## BaSrZrS4 in P4_2/ncm, tetragonal
ML-r2SCAN meta-GGA results
optical dielectric constant calculated with r2SCAN: 6.15

## Mg5Hg3 in P63/mcm
ML-r2SCAN, quasi-harmonic to first order results
mean linear thermal expansion coefficient at room temperature from r2SCAN: 20.7 10⁻⁶/K